Surrogate-model predictions

According to surrogate HSE06, the Cd_Hf-Be_i pair in m-HfO2 (remark: shallow levels aren't counted) has a +1/0 thermodynamic level (from VBM) of 0.55 eV.
According to ML-predicted HSE06, the -1 state of the Cu interstitial in Hf0.5Zr0.5O2 in hafnia's polar orthorhombic form, with Hf and Zr in alternate (001) planes has a rate-limiting migration barrier of 1.31 eV.
At the estimated HSE06 level, Al at a site normally held by Ga in the first coordination shell of Si occupying one N site in wurtzite GaN shows a binding energy associated with Al_Ga(0) + Si_N(+5) → Al_Ga–Si_N(+5) of 0.46 eV.
At the surrogate HSE06 level, La on Al's site next to Mg on Al's site in cubic AlAs shows a charge-neutral pair binding energy of 0.1 eV.
At the ML-estimated HSE06 level, Li on the Ge sublattice in the first coordination shell of a single S atom replacing O in alpha-quartz GeO2 (remark: shallow levels aren't counted) shows a transition level above valence band (+1/-1) of 2.77 eV.
At the estimated HSE06 level, the Be_C-Be_C complex in diamond shows a binding energy (positive if they attract) (Be_C(-1) + Be_C(0) → Be_C–Be_C(-1)) of 3.39 eV.
According to estimated HSE06, Re at a site normally held by Al directly beside the Ba-on-Al substitution in sapphire (Al2O3) has a pair binding energy at total charge -2 of -0.08 eV.
According to surrogate HSE06, a missing Zn atom beside a Lu atom occupying a Ga site in InGaZnO4 [P2/m] (an ordered alloy) (remark: shallow levels aren't counted) has a +1/-2 thermodynamic level (from VBM) of 1.24 eV.
At the ML-estimated r2SCAN level, Au migration by the vacancy mechanism in TiSi2 [Fddd] (C54, on Ti's site, paired with a vacancy of Ti) shows a rate-limiting migration barrier of 4.55 eV.
At the ML-estimated r2SCAN level, Cd substituting Zr and migrating via a Zr vacancy with charge -6 in ZrO2 [P42/nmc] (tetragonal) shows a diffusion barrier of 2.64 eV.
At the ML-predicted HSE06 level, the nearest-neighbour pair of Mg on the Si sublattice and As substituting for Si in β-Si3N4 shows a complex binding energy with E_F at mid-gap of 1.39 eV.
According to ML-HSE06, O on Si's site next to interstitial Cl in diamond cubic Si [Fd-3m] has a binding energy (positive if they attract) (Fermi level at the conduction band's bottom) of 2.63 eV.
According to surrogate HSE06, the Ge-on-Zn substitution and the Lu_Zn substitutional defect side by side in wurtzite ZnO (remark: shallow levels aren't counted) has an energy of the +3/+2 transition below the conduction band bottom of 0.65 eV.
At the estimated HSE06 level, F at a site normally held by C as a nearest neighbour of one C atom in an interstitial position in 4H-SiC shows a charge-conserving binding energy for F_C(+1) + C_i(+1) → F_C–C_i(+2) of 2.88 eV.
At the ML-estimated HSE06 level, the Be_i-N_i complex in β-Ga2O3 shows a binding energy (positive if they attract) (Fermi level at the host's own trapped hole's level) of -1.56 eV.
At the ML-HSE06 level, the Be_In-C_P complex in zinc-blende InP shows a binding energy in the neutral charge state of -0.19 eV.